A fitted model's guesses

We ran ML-PBEsol on In$_6$Hg$_{12}$MoIr$_2$ [P4/mmm] and found that its bulk resistivity at room temperature is 54 μΩ cm.
When Ho$_2$O$_2$Se [P-3m1] (temperature: 300) is calculated with ML-r2SCAN, the mean κ$_{lat}$ at 300 K with no phonon–isotope scattering (r2SCAN phonon BTE) is 16 W/m·K.